Estimates, from a fitted model

Columns: ML-estimated band gap [eV]; ML-estimated melting point T_m [K]; ML-estimated thermal expansion coefficient [10⁻⁶/K]
Ag2Mo0.97W0.03O4: 3.4 1022 13
MoC3BrO4: 2.4 743 20
Cs2RbBiCl6 (Fm-3m): 3.3 913 31
RbSmGeS4: 3.1 1288 18
Mn2.1Fe0.9C10SeO10 (P2_1/c): 3.4 859 10
Ba2NbO3N: 2.1 1763 13
Sr0.95Ca0.05Mn2As2: 1.0 1670 13
CsSmHgS3: 3.0 1297 17